The (100) facet of Ho3TaTi5Nb (space group Fdd2, No. 43) was studied in ML-r²SCAN, where its γ_surf equals 1.44 J m⁻². Ni3MgN (space group Pmn21, No. 31) was studied in ML-DFT-LDA, where its modulus of rigidity equals 65 GPa. The (11-22) facet of Na2Li4Nd3P3O15 (space group P63, No. 173) was studied in ML-r²SCAN (remark: 4f levels left out), where its ionization potential equals 5.17 eV. Sn on In's site in InP (space group F-43m) was studied in an ML model of the study of a defect (r²SCAN, against HSE06's band edges) (remark: further charges may be stable), where its E_f(defect) at EF = (EV + EC)/2 for the most favorable chemical potentials equals -0.11 eV. The (011) facet of Ta7Nb8SbC16 (space group P-1, No. 2) was studied in ML-r²SCAN, where its γ_surf equals 1.51 J m⁻². Within ML-r²SCAN+rVV10, the (111) facet of La2Sc4Ga2Sb7Se (space group Cmcm, No. 63) is found to have a γ_surf of 0.89 J m⁻². Within ML-QSGW, LiGd4CuO8 (space group Cmmm) is found to have an estimated band gap Eg of 3.59 eV. Y10Zn5In8Cu12Ge15 (space group P63/mmc, No. 194) was studied in ML-r²SCAN, where its ΔHf equals -0.49 eV per atom. Within ML-r²SCAN+rVV10, BaSrIn2Se5 (space group Cmc21, No. 36) is found to have an estimated band gap Eg of 1.36 eV. C4Cl12AlF5N10 (space group Fdd2, No. 43) was studied in ML-r²SCAN+rVV10, where its mh* equals 15.5 m₀. The (010) facet of KTlTa2Sb2O12 (space group Imm2, No. 44) was studied in ML-r²SCAN, where its γ_surf equals 1.15 J m⁻². Ti3Co4Ge4 (space group Immm) was studied in ML-r²SCAN, where its free-carrier plasma frequency equals 1.84 eV. melt-quenched amorphous Ga2O3-Al2O3-Nb2O5 (molar ratio 57:33:10) was studied in ML-r²SCAN+rVV10 (remark: a learned potential made the glass), where its Young's modulus E equals 121 GPa. The (112) facet of Sr2GeVO6 (space group I4/mmm, No. 139) was studied in ML-r²SCAN+U, where its ionization potential equals 5.11 eV. Within ML-r²SCAN, Na5Ag5Sb2 (space group C2/m, No. 12) is found to have a free-carrier plasma frequency of 3.02 eV. Within ML-GGA-PBEsol, Pr11Mn4ThN20 (space group P4, No. 75) is found to have a bulk elastic modulus of 151 GPa.